Estimates, from a fitted model

# ML-estimated E_g [eV]; ML-estimated volume per atom [Å³]
Ba0.3Sr2.7BiP3O12 3.99 13.94
BrNbN2 1.58 17.46
MgZr0.03Ti0.97O3 4.11 10.22
MgCdGeSe4 2.30 26.0
Bi3V2O9S 2.10 14.63
RbZnSbSe3 1.75 29.8
TmCl0.2P0.8O4 (I41/amd, tetragonal) 7.39 12.18
LaScSO6 6.15 12.91
Si3SbPO3 (P21/c) 1.87 18.35
Ba1.712Pb0.1H2.618Br 2.56 22.4
EuV0.95Ti0.05O4 3.22 13.81
NaCu0.37Sn1.63O4 2.55 12.44
RbCuBr3 1.73 29.4
AgSnAsS4 1.83 22.6
Y2SnTe3 0.62 30.5
In1.97Cu0.03Se2.99 1.57 28.2
KMnAsO4 3.45 15.15
FeSb2Se 0.32 22.0
SbAs3O4F6 4.40 15.88
Cs0.02Rb1.98VCuS4 1.83 26.8
Ba0.04Sr0.96HfO3 6.10 13.69
Rb2SnBr5.8I0.2 2.63 34.6
NaB3P1.8Sb0.2S10 3.10 21.6
Ta0.06Nb0.94OCl2 1.40 20.5
K3AgSb3As3Se11 1.45 28.7
Na4TlS3 2.42 24.6
BaLi4Al0.1B1.9O6 6.27 10.70
Pr4Nb2PbO12 3.34 14.26
Tb7VSe8O4 1.01 20.6
In2Se7Bi3F 0.92 25.8
Sr0.97Ba0.03O (Fm-3m) 5.58 17.25
BaDy2MgO5 5.06 14.06